# Output of a DFT surrogate for materials that may not exist (not calculations)

Calculations on amorphous germanium hafnium oxide (Ge0.64Hf0.36O2) with ML-r²SCAN+rVV10 (remark: a learned potential made the glass) yield a Young's modulus of 79 GPa.